Rough figures, taken from calculations and perturbed at random

When the Si-Ti pair (SiHf–TiHf) in o-HfO2 (space group Pca2_1, #29) is calculated with approximate HSE, the pairing energy (positive if bound) for Si_{Hf}[0] + Ti_{Hf}[0] -> (Si_{Hf}-Ti_{Hf})[0] is 0.22 eV. When Ga on Al's site next to Si on Al's site in alpha-Al2O3 (space group R-3c) is calculated with approximate HSE (remark: some electrons of Ga_Al–Si_Al(-3) may be the host's own; some electrons of Ga_Al(-2) may be the host's own; some electrons of Si_Al(-3) may be the host's own), the pairing energy (positive if bound) for E_F at the CBM is -0.01 eV. When the Ca-Mg pair (CaGa–MgGa) in β-Ga2O3 is calculated with approximate HSE (remark: the host may rearrange around Ca_Ga–Mg_Ga(+1)), the pairing energy (positive if bound) for Ca_{Ga}[+1] + Mg_{Ga}[0] -> (Ca_{Ga}-Mg_{Ga})[+1] is 0.56 eV.